According to ML-r²SCAN, Pt6TaTi in P4/mmm has a Pugh's ratio B/G of 2.74. According to ML-r²SCAN, Zr20ScSb3Rh24 in Pm has an imaginary part of the interband dielectric function at 1 eV of 33.6. According to ML-r2SCAN+U, the Ca6Mo3Ni2O18Zn(001) surface in P2/c has a direction-averaged surface stress (tensile positive) of -0.38 N/m. At the ML-r2SCAN shifted to the HSE06 gap level, Al2MgN2NbO5Y in P21 shows an energy at which direct absorption first reaches 10 per micrometre of 4.54 eV. At the ML-r2SCAN+rVV10 with HSE06 band edges level, Pnma ZrPtGe(001) on Pnma Tl2BeF4(001) (remark: this method failed a lab check) shows a p-type barrier height of 3.67 eV. At the ML-r2SCAN+U level, Cu2FeO8SrTi2 in C2 (at T = 300 K) shows a κ_L of 2.39 W/m-K. At the ML-r²SCAN level, Ga4Mg3PdY2 in P21 shows an elastic constant C33 of 116 GPa. According to ML-r2SCAN+rVV10 shifted to the HSE06 gap, RbCuScCl6 in C2 has an energy at which direct absorption first reaches 1 per micrometre of 3.00 eV. At the ML-r²SCAN level, CaFeN2 in Fdd2 shows a J_s of 0.000 T. According to ML-r²SCAN, Ca3CuGe4Pd3 in Immm has a colour parameter L* of 76.9. According to ML-r²SCAN, NbNiPdRh in Pmmm has a J_s of 0.031 T. At the ML-r²SCAN level, GaInO7Zn4 in P63/mmc (at T = 300 K) shows a lattice thermal conductivity κ_l in the c direction of 17.4 W/m-K. At the ML-r²SCAN level, ordered GeGa0.5Al0.5 in Pmm2 shows a minimum plasma energy ħω_p of 1.67 eV. At the ML-r2SCAN+rVV10 shifted to the HSE06 gap level, CaErPS in R3m shows an optical birefringence (λ → ∞) of 0.107. At the ML-r²SCAN level, Ti2VSr6 in Amm2 shows an absorption cross section per unit volume of a small sphere in water from 400 to 700 nm of 34.9 μm²/μm³. At the ML-r²SCAN level, Po3ScSe4 in Pm-3n shows an imaginary part of the interband dielectric function at 2 eV of 10.0.